Estimates, from a fitted model

# ML-estimated thermal conductivity [W/(m K)]; ML-estimated θ_D [K]; ML-estimated formation enthalpy [eV atom⁻¹]; ML-estimated volume per atom [Å³]; ML-estimated temperature of fusion [K]
Pd2Ge3: 28, 277, -0.37, 16.74, 981
ZnGeSb2: 7.4, 259, -0.08, 28.1, 770
LaBaSO: 18, 253, -2.8, 23.6, 2027
BaLiCl3: 1.2, 265, -2.6, 23.8, 936
Co2CuH6Cl2: 2.2, 311, -0.30, 10.82, 566
SrEuBe2Mg2As4: 2.3, 307, -0.9, 21.5, 1593
Tb2Te3: 1.1, 203, -1.6, 30.9, 1797
K2CuN4O12: 1.6, 253, -0.75, 13.92, 572
pyrochlore Tb2Zr2O7: 1.9, 520, -3.8, 13.25, 2512
CaTiS3 (calcium titanium sulfide): 1.0, 369, -1.8, 20.1, 1396
NbCu3S3.84O0.16 (space group P-43m): 3.5, 288, -0.73, 20.2, 1394
KYb(TeO4)2: 3.4, 341, -1.9, 14.09, 1484
Cs0.95Ag0.05Br: 0.61, 136, -2.0, 41.2, 850
KBiTe2: 0.78, 166, -0.61, 36.3, 1030
SmBaCsTe3: 0.9, 143, -1.7, 41.6, 1505
Sc1.43Yb0.57Si2O7: 5.1, 602, -3.5, 11.87, 2122